ML estimates for known or invented materials:

[ML-r2SCAN with HSE06 band edges] rhombohedral zinc metatitanate in R3c, F interstitial, in the growth regime where the defect forms most readily (remark: further charges may be stable): formation energy with Fermi level in mid gap = 2.55 eV
[ML-r2SCAN with HSE06 band edges] rhombohedral zinc tantalate in R3, substitutional F impurity at the O site, in the growth regime where the defect forms most readily (remark: further charges may be stable): formation energy with Fermi level in mid gap = -0.96 eV
[ML-r2SCAN with HSE06 band edges] monoclinic HgCu2GeSeS3 in Cm, substitutional F impurity at the Se site, in the growth regime where the defect forms most readily (remark: further charges may be stable): formation energy with Fermi level in mid gap = 0.83 eV
[ML-r2SCAN+rVV10 with HSE06 band edges] monoclinic HgBe7Te2Se6 in Cc, Se antisite on the Te site, in the growth regime where the defect forms most readily (remark: further charges may be stable): formation energy with Fermi level in mid gap = -0.08 eV